Surrogate-model predictions for possibly hypothetical materials (not first-principles results).

Calculations on C12H14CoCl4O6 (P-1, triclinic) with ML-r²SCAN+rVV10 yield an elastic constant (C44) of 10.9 GPa. With ML-r2SCAN meta-GGA, we obtain for MnGaAg15Sn2Au7 (P-3m1, trigonal) a formation energy with spin-orbit coupling of -0.03 eV/atom. Calculations on SrZn2Sn2 (P4/nmm, tetragonal) with ML-r2SCAN meta-GGA yield an elastic constant (C33) of 99 GPa. With ML-r2SCAN meta-GGA, we obtain for Sc4Zn2Au5 (I-4m2, tetragonal) a mean interband ε2 from 800 to 2500 nm of 36.0. Calculations on Sb2AsN3O15 (P41212, tetragonal) with ML-r2SCAN meta-GGA yield a cohesive energy of 3.86 eV/atom. Calculations on Ir5O8 (C2/m, monoclinic) with ML-r²SCAN+rVV10 yield a magnetisation of 0.007 T. Calculations on BaHgZn2Bi (Imm2, orthorhombic) with ML-r2SCAN meta-GGA yield a permittivity at 633 nm (ε2) of 21.1. With ML-r2SCAN meta-GGA, we obtain for FeRu6Al5 (Cmmm, orthorhombic) a vibrational free energy (50 K) of 44.2 meV/atom. Calculations on Ca6Hf2In16Ge3B2 (P-4m2, tetragonal) with ML-r2SCAN meta-GGA yield a permittivity at 633 nm (ε1) of -6.7. Calculations on MgMn(BO3)2 (R-3m, rhombohedral) with ML-r²SCAN + spin-orbit coupling yield a valence spin splitting of 0.00 meV. Calculations on Mo3W3O13 (F-43m, cubic) with ML-r2SCAN meta-GGA yield a net magnetic moment of 0.082 μB per atom. Calculations on ZnCoMo6S8 (P1, triclinic) with ML-r2SCAN meta-GGA yield a longitudinal sound speed of 4.89 km/s. Calculations on Co3NiH23C8Cl2 (P-3) with ML-r²SCAN+rVV10 yield a distance to the next conduction band of its spin of 0.04 eV. Calculations on TiPb6Ag (P4/mmm, tetragonal) with ML-r2SCAN meta-GGA yield a Poisson ratio of 0.402. With ML-r2SCAN meta-GGA, we obtain for Ca3Sr4Sn4 (Immm, orthorhombic) a Debye temperature of 232 K. With ML-r2SCAN meta-GGA, we obtain for Na2SnBr4 (Cmmm, orthorhombic) a r2SCAN gap without the coupling of 2.99 eV. With ML-r²SCAN + spin-orbit coupling, we obtain for Cs3(B12H12)Br (R-3m, rhombohedral) a valence spin splitting of 0.00 meV. With ML-r²SCAN+rVV10 shifted to the HSE06 gap, we obtain for CsBBr3 (Pnnm) a refractive index at long wavelengths of 1.77. With ML-r²SCAN with HSE06 band edges, we obtain for Sn_Bi in chekhovichite (Bi2Te2O5(TeO3)2) (defect formation energy minimized over growth conditions) (remark: further charges may be stable) a formation energy with Fermi level at valence band top (charge +1) of -0.47 eV. With ML-r2SCAN meta-GGA, we obtain for VCoIrGa (Pmmm, orthorhombic) an interband ε2 (5 eV) of 10.0. With ML-r2SCAN meta-GGA, we obtain for Pt9Al2Ga (P-3c1) a daylight through a 10 nm film of 11.4 %. With ML-r²SCAN+rVV10, we obtain for BaRh2Te2 (P21/m) a states at the Fermi level of 0.603 per eV per atom. With ML-r2SCAN meta-GGA, we obtain for Hf2ZrNbGe2C2 (R-3m) a resistivity times mean free path along best axis of 13.2 ×10⁻¹⁶ Ω m². With ML-r2SCAN meta-GGA, we obtain for PrMg2V21Co3Ni9 (P-6m2, hexagonal) an interband ε2 (3 eV) of 21.1.